Surrogate-model predictions

Crystal	Symmetry	Case	Theory	Result
zinc-blende indium monophosphide	F-43m	vacancy-manganese pair (Vac_P–Mn_i)	ML-estimated HSE	binding energy for neutral pair from neutral constituents (energy released on pairing) 1.65 eV
HfO2 (hafnium(IV) oxide)	Pca21	beryllium-oxygen pair (Be_Hf–O_i)	ML-HSE	binding energy for (Be_Hf-O_i) (q = -4) from Be_Hf (q = -2) + O_i (q = -2) (energy released on pairing) 0.05 eV